These calculated values have been blurred a little, so none is exact.

In this work, the migration energy (E_m) parallel to [0 1 0] for interstitial As (As_i) diffusion in α-quartz germanium dioxide (P3121, q = +3) at the approximate HSE06 level is about 0.50 eV.
For interstitial H (H_i) diffusion in β-silicon nitride (P63/m, q = +1), the approximate r2SCAN migration energy (E_m) parallel to [0 0 1] is about 0.9 eV.
The short answer is that the approximate r2SCAN with HSE06 band edges n-type barrier height for TiPt8/SiGe (110) (remark: this method failed its lab check) is about 0.93 eV.
For interstitial Ni (Ni_i) diffusion in wurtzite beryllium oxide (P63mc, q = +2, unpaired electrons: 2), approximate HSE06 gives the migration barrier within the (0 0 1) plane as 1.14 eV.
Result for a Sb2TeSe2 (0001)/SmSI (0001) junction (remark: 4f levels left out), approximate r2SCAN+rVV10 with HSE06 band edges level, valence-band edge of Sb2TeSe2 above that of SmSI: 1.54 eV.
The approximate r2SCAN+rVV10 with HSE06 band edges conduction-band edge of Ga2O3 above that of CuBS2 for a rhombohedral Ga2O3 (01-12)/CuBS2 (101) junction is about 0.19 eV.
For substitutional Sc on the Al, Ga or In site at the In0.5Al0.5As/In0.5Ga0.5As(001) heterointerface (areal density 1.44 × 10¹⁴ cm⁻²), we find the approximate r2SCAN shift in band alignment of In0.5Al0.5As with respect to In0.5Ga0.5As to be about 0.01 eV.
Within approximate r2SCAN (VASP, on a learned potential's structure, cutoff ev: 450, mesh ang: 32, semicore: True), the mean segregation energy ΔE_seg per point defect for a Σ27(552) grain boundary in Mo with C at interstitial site 2 and substitutional S at the tight site comes to -2.23 eV.
For a Si–Zn defect pair (Si_Ga–Zn_Ga) in IGZO (P2/m, chemically ordered alloy), approximate HSE06 gives the trap depth E_c − E_t (+1/0) as about 2.68 eV.
The table lists the approximate r2SCAN+rVV10 with HSE06 band edges n-type barrier height for TiN (001) in contact with monazite-type LaPO4 (010) as about 2.7 eV.
Property: E_bind (isolated defects minus complex) for neutral defects; system: a Ga–Mg defect pair (Ga_Al–Mg_Al) in wurtzite aluminum nitride; approximate HSE06 value: 0.3 eV.
The approximate r2SCAN value of the work per unit area to separate the interface without relaxation for Hf3Ni on amorphous Al2O3 (remark: a learned potential made the glass) is 3.30 J/m2.
The table lists the approximate r2SCAN+rVV10 energy per unit area to separate the interface into unrelaxed slabs for 1L PdSe2 in contact with ZrTe2 as 0.1 J/m2.
For a Ga–Ga defect pair (Ga_As–Ga_As) in cubic gallium arsenide, we find the approximate HSE06 trap depth E_c − E_t (+1/0) to be 1.49 eV.
Turning to a Sc–Cu defect pair (Sc_Hf–Cu_i) in monoclinic hafnium oxide, the approximate HSE06 E_bind (isolated defects minus complex) for neutral defects amounts to about 4.95 eV.
When Al on Zr's site next to Y on Zr's site in HfZrO4 (Pc, an ordered alloy) (remark: the host may rearrange around Al_Zr–Y_Zr(+1)) is treated with approximate HSE06, the trap level E_t − E_v (+1/0) is 0.71 eV.
